Surrogate-model predictions for possibly hypothetical materials:

We ran ML-DFT-r2SCAN on the (101) face of Hf3ZrO8 [P2, monoclinic] and found that its γ_surf is 1.55 J/m^2.

When Ca2Ni6CO15 [P6322, hexagonal] is calculated with ML-r2SCAN+U (remark: without LO-TO splitting), the highest Γ-point phonon frequency is 1140 cm^-1.

When amorphous Nb0.59La0.2As0.21 is calculated with ML-r2SCAN+rVV10 (remark: a learned potential made the glass), the elastic modulus (E) is 82 GPa.

We ran ML-DFT-r2SCAN on an isolated Mn solute atom in fcc Al and found that its heat of solution with respect to the pure elemental solute is -0.61 eV.

When the (100) face of HgCdTi2O6 [Fm-3m, cubic] is calculated with ML-DFT-r2SCAN, the VBM depth below vacuum is 6.26 eV.

We ran ML-r2SCAN+rVV10 with HSE06 band edges on single-layer GeSe supported on Pt3Sn (111) (remark: this method failed a lab check) and found that its barrier height ΦBn is 1.09 eV.

When Fd-3m TiW(111) [bcc (111)] on P21/c ZrO2(110) is calculated with ML-r2SCAN+rVV10 with HSE06 band edges (remark: this method failed a lab check), the barrier height ΦBn is 0.96 eV.

We ran ML-r2SCAN, quasi-harmonic to first order on SrZnO [Pbcm] and found that its mean linear thermal expansion coefficient at room temperature from r2SCAN is 15.0 ppm/K.

We ran an ML model of a dielectric-dependent hybrid+SOC on the CaxPb1−xGeO3 (x = 0.5)–LaScO3 heterointerface (substrate: LSAT(001)) (remark: this method failed a lab check) and found that its ΔEv (first layer relative to the second layer) is 0.78 eV.

We ran ML-DFT-r2SCAN on Ba2Cu8BiSbAs4 [Pmm2, orthorhombic] and found that its ΔHf is -0.36 eV atom⁻¹.

When Rb6HS5F [Pc, monoclinic] is calculated with ML-r2SCAN+rVV10, the effective hole mass is 7.8 m₀.

We ran ML-r2SCAN+rVV10 with HSE06 band edges on C2/m Ga2O3(100) on I-42m Cu2CdSnS4(001) and found that its ΔEv (film relative to the substrate) is -2.79 eV.

When Ni on Mg's site in BaMg2Sb2 [P-3m1] is calculated with ML-r2SCAN+rVV10 with HSE06 band edges (remark: further charges may be stable), the (0/-) defect level above the top of the valence band is 0.68 eV.

When P63/mcm Hf5Ge3(10-10) on P63/mmc MoSe2(0001) is calculated with ML-r2SCAN+rVV10 (remark: this method failed a lab check), the W_sep is 1.55 J/m^2.

When SnGeF6 [C2/c] (at 300 K) is calculated with ML-DFT-r2SCAN, the isotopically pure lattice thermal conductivity is 1.02 W/m-K.

We ran an ML model of a dielectric-dependent hybrid+SOC on the β-AlxIn1−xGaO3 (x = 0.5)–β-(AlxGa1−x)2O3 (x = 0.25) heterointerface (substrate: β-Al0.5In0.25Ga1.25O3(−201)) (remark: this method failed a lab check) and found that its ΔEv (first layer relative to the second layer) is 0.37 eV.